Surrogate-model predictions

Q: What does ML-estimated HSE06 hybrid DFT give for the (Re<sub>Al</sub>–Mg<sub>Al</sub>) defect complex in aluminum nitride?
A: The binding energy (positive if they attract) (Mg_Al(0) + Re_Al(+2) → Mg_Al–Re_Al(+2)) is 1.14 eV.

Task: estimate the ML-predicted HSE06 hybrid DFT result for the (Sr<sub>Hf</sub>–Al<sub>Hf</sub>) defect complex in monoclinic hafnium oxide (remark: shallow levels aren't counted).
Answer: transition level above valence band (0/-1) 0.8 eV

Task: estimate the estimated HSE06 hybrid DFT result for the (Ti<sub>Si</sub>–Ag<sub>C</sub>) defect complex in 4H-silicon carbide.
Answer: binding energy (positive if they attract) (Fermi level at mid-gap) 1.24 eV

Q: What does ML-predicted HSE06 hybrid DFT give for the (Ga<sub>i</sub>–Ti<sub>Ga</sub>) defect complex in beta-gallium oxide (remark: shallow levels aren't counted)?
A: The transition level above valence band (+4/+3) is 2.2 eV.

Task: estimate the ML-estimated HSE06 hybrid DFT result for the (Cr<sub>i</sub>–Cl<sub>i</sub>) defect complex in silicon.
Answer: binding energy (positive if they attract) (Cl_i(+1) + Cr_i(+1) → Cl_i–Cr_i(+2)) 0.14 eV

Q: What does estimated HSE06 hybrid DFT give for the (Se<sub>O</sub>–Cu<sub>Al</sub>) defect complex in α-alumina (space group R-3c) (remark: shallow levels aren't counted)?
A: The transition level above valence band (-1/-2) is 4.37 eV.

Q: What does estimated HSE06 hybrid DFT give for Br on O's site next to P on Si's site in α-quartz SiO2 (space group P3221) (remark: shallow levels aren't counted)?
A: The transition level above valence band (0/-2) is 7.07 eV.